Sc4CrZn3 [P4/mmm] | ML-r²SCAN | unscreened plasma frequency 3.46 eV
monoclinic Sr2ScSbO6 [P2_1/c, monoclinic] | ML-r²SCAN | hole effective mass 3.05 m_0
monoclinic Tb6AgS5 [C2/m, monoclinic], (010)-oriented surface | ML-r²SCAN | surface formation energy 1.01 J m⁻²
orthorhombic K3U2As3S4O27 [P2_12_12_1, orthorhombic] | ML-r²SCAN | hole effective mass 25.2 m_0
Ag(001) in contact with PbF2(110) | ML-r²SCAN+rVV10 (remark: this method failed a lab check) | ideal work of separation 0.48 J m⁻²
triclinic CsMg2Te14 [P1, triclinic] | ML-r²SCAN+rVV10 | elastic shear modulus 9.4 GPa
monolayer Bi2Se3 on CuZn(110) | ML-r²SCAN+rVV10 with HSE06 band edges (remark: this method failed a lab check) | electron Schottky barrier -0.81 eV
a-Ge48Se49Si3 | ML-r²SCAN with HSE06's shift (remark: a learned potential made the glass; this method failed a lab check) | estimated E_Tauc 0.87 eV
rhombohedral Mg3Al2S6 [R3, rhombohedral] | ML-r²SCAN+rVV10 | bulk modulus K 43.0 GPa
orthorhombic Rb2Co3Se4 [Fmmm, orthorhombic] | ML-HSEsol | static dielectric constant ε0 8.5
orthorhombic BaGa2B2O7 [Cmcm, orthorhombic], (111)-oriented surface | ML-r²SCAN | surface formation energy 0.96 J m⁻²
amorphous Sn54In33B13 oxide | ML-r²SCAN (remark: a learned potential made the glass) | static relative permittivity εr 14.2